# Predictions of a model fitted to DFT for real and hypothetical materials

CrNi12Al3 (P4/mmm) was studied in ML-DFT-r2SCAN, where its elastic stiffness C66 equals 148.0 GPa.

BaYSi<sub>3</sub> (Cmcm) was studied in ML-DFT-r2SCAN, where its elastic stiffness C66 equals 43.5 GPa.

ScAs3Se6 (P21/m) was studied in ML-r²SCAN+rVV10, where its elastic stiffness C66 equals 21.3 GPa.

Within ML-r²SCAN+rVV10, Ca(H2PO2)2 (C2/c) is found to have an elastic stiffness C66 of 7.6 GPa.

Within ML-DFT-r2SCAN, Ba<sub>3</sub>NiGe<sub>2</sub> (Pnma) is found to have an elastic stiffness C66 of 15.1 GPa.

Within ML-DFT-r2SCAN, BaSrBiO<sub>4</sub> (I4mm) is found to have an elastic stiffness C66 of 35.7 GPa.

Within ML-DFT-r2SCAN, PtSnSi<sub>22</sub>O<sub>48</sub> (C2/m) is found to have an elastic stiffness C66 of 131.0 GPa.

CaCo<sub>2</sub>GeSe (I4mm) was studied in ML-DFT-r2SCAN, where its elastic stiffness C66 equals 51.7 GPa.